Neural-network predictions for real and hypothetical materials (not calculations)

Formula  Space group  Theory  Result
Sc₂AlCo₄Ge₄N₃  I4̄m2  ML-DFT-r2SCAN  plasma frequency ω_p 2.54 eV
Y₅Rh₂Sb  I4/mcm  ML-DFT-r2SCAN  plasma frequency ω_p 2.13 eV
YTiPt  P4/nmm  ML-DFT-r2SCAN  plasma frequency ω_p 3.25 eV
LaRh₆P₄  P3̄m1  ML-DFT-r2SCAN  plasma frequency ω_p 2.98 eV
Sr5Ti9Nb6In4Ag4  F-43m  ML-DFT-r2SCAN  plasma frequency ω_p 1.47 eV
Sr₃B₂As₂Pt₄  C2/m  ML-r²SCAN+rVV10  plasma frequency ω_p 2.98 eV
CaIr₄Sb₁₂  Im3̄  ML-r²SCAN, from the Fermi surface  ⟨ω_p⟩ 2.14 eV
ordered Sr₀.₅Ca₁.₅Zn  P4mm  ML-DFT-r2SCAN  plasma frequency ω_p 4.16 eV
Sc₂HfC  P6₃/mmc  ML-r²SCAN, from the Fermi surface  ⟨ω_p⟩ 2.48 eV
Sr₂Fe₅Zn₄  Fmmm  ML-DFT-r2SCAN  plasma frequency ω_p 2.96 eV
ScMg2Pt  F-43m  ML-DFT-r2SCAN  plasma frequency ω_p 4.28 eV
MoPdAu  I4mm  ML-DFT-r2SCAN  plasma frequency ω_p 5.88 eV
YZr₃In₃C₈  Cmm2  ML-DFT-r2SCAN  plasma frequency ω_p 3.41 eV
Y₂Pt₄AuGe₃  P4̄m2  ML-DFT-r2SCAN  plasma frequency ω_p 4.33 eV
GaCoP₂  Cmmm  ML-DFT-r2SCAN  plasma frequency ω_p 3.57 eV
In₂Au₃Te₆  R32  ML-r²SCAN+rVV10  plasma frequency ω_p 2.25 eV
HfZn₇  Pmn2₁  ML-DFT-r2SCAN  plasma frequency ω_p 4.75 eV
La₉ZrInCu₁₀Au₂  P4/mmm  ML-DFT-r2SCAN  plasma frequency ω_p 3.56 eV
Ta₃Zn₄Cr₆Ga₆  C2  ML-DFT-r2SCAN  plasma frequency ω_p 1.69 eV
La₂AlPt₃Si₄  P4̄m2  ML-DFT-r2SCAN  plasma frequency ω_p 4.30 eV
Y6CuNi3Pd3O8  P2  ML-r²SCAN+rVV10  plasma frequency ω_p 2.38 eV
NaHfTi₂N₄  R3̄m  ML-DFT-r2SCAN  plasma frequency ω_p 3.20 eV
MoGa₃₁Sb₈As₂₄  Cm  ML-r²SCAN+rVV10  plasma frequency ω_p 0.76 eV
Mg₈Ni₅₆IrN₇  Pmc2₁  ML-DFT-r2SCAN  plasma frequency ω_p 2.04 eV
RhIrGe₂  Fm3̄m  ML-DFT-r2SCAN  plasma frequency ω_p 5.73 eV
Hf3Ga3Mo4N9  P63/mmc  ML-DFT-r2SCAN  plasma frequency ω_p 2.72 eV
Ba₃Ag₇Au₄  C2/m  ML-DFT-r2SCAN  plasma frequency ω_p 3.57 eV
Ba₄Th₃Sb₂Au₆  Pm  ML-r²SCAN+rVV10  plasma frequency ω_p 2.08 eV
Ba₂Pt₅Si₄  Fmmm  ML-DFT-r2SCAN  plasma frequency ω_p 3.68 eV
Gd₂ScZnFe₁₇Sn  P1̄  ML-DFT-r2SCAN  plasma frequency ω_p 2.59 eV
La₁₂Mn₃ZnCu₃Si₄  P3m1  ML-DFT-r2SCAN  plasma frequency ω_p 1.28 eV
La₃Ni₁₉Sn₆B₂  Fm3̄m  ML-DFT-r2SCAN  plasma frequency ω_p 2.28 eV